Machine-learning estimates for possibly hypothetical materials:

[ML-r2SCAN] La1 P2 Y1 in R-3m, rhombohedral: elastic constant C44 = 64.8 GPa
[ML-r2SCAN+U] Co2 O12 Si3 in R-3c, rhombohedral: elastic constant C44 = 47.3 GPa
[ML-r2SCAN] Cr3 In1 Pt12 in R-3, rhombohedral: elastic constant C44 = 89.7 GPa
[ML-r2SCAN] Hf1 Mn4 Ti1 in R3m, rhombohedral: elastic constant C44 = 81.1 GPa
[ML-r2SCAN] O24 P6 Sc1 Ta3 in R3, rhombohedral: elastic constant C44 = 57.5 GPa
[ML-r2SCAN] Ag2 Al7 Co1 Ir14 Y17 in P1, triclinic: elastic constant C44 = 45.8 GPa
[ML-r2SCAN] Cu1 Ir3 Nb2 in P4/mmm, tetragonal: elastic constant C44 = 121.7 GPa
[ML-r2SCAN] ScCoMg5 in P4/mmm: elastic constant C44 = 47.7 GPa
[ML-r2SCAN] F4 Mg1 Sr1 in Pnma, orthorhombic: elastic constant C44 = 33.9 GPa
[ML-r2SCAN] Sr2Fe4Ge3As in P-4m2: elastic constant C44 = 49.8 GPa
[ML-r2SCAN] Ac2MgCu3Sn7Ge7 in P42/m: elastic constant C44 = 25.1 GPa
[ML-r2SCAN] Mg4 Rh1 Zr1 in P4/mcc, tetragonal: elastic constant C44 = 43.6 GPa
[ML-r2SCAN] Zn2In11Sn3Ir3 in R3m: elastic constant C44 = 24.1 GPa
[ML-r2SCAN] Ag35 In7 Ni33 Si3 in P-6m2, hexagonal: elastic constant C44 = 40.0 GPa
[ML-r2SCAN] Al2 Hf1 In3 N2 in P3m1, trigonal: elastic constant C44 = 27.2 GPa
[ML-r2SCAN] Al1 Ge4 Ru2 Sc1 in C2, monoclinic: elastic constant C44 = 77.5 GPa
[ML-r2SCAN] B6 Co2 Mg1 in Immm, orthorhombic: elastic constant C44 = 130.2 GPa
[ML-r2SCAN] C1 Ta2 Zn1 in R3m, rhombohedral: elastic constant C44 = 97.8 GPa
[ML-r2SCAN] RbMgAl(AsO4)2 in P21/c: elastic constant C44 = 34.0 GPa
[ML-r2SCAN] Au1 Ca3 Fe1 in C2/m, monoclinic: elastic constant C44 = 17.9 GPa
[ML-r2SCAN] F8 Hf1 Li2 Na1 in Cmmm, orthorhombic: elastic constant C44 = 14.0 GPa
[ML-r2SCAN] Hf5 In1 Pt2 in I4/mcm, tetragonal: elastic constant C44 = 52.3 GPa
[ML-r2SCAN+rVV10] Cr4 Pd1 Te3 in I4/mmm, tetragonal: elastic constant C44 = 17.2 GPa
[ML-r2SCAN] Al1 Au4 P10 in R3m, rhombohedral: elastic constant C44 = 39.9 GPa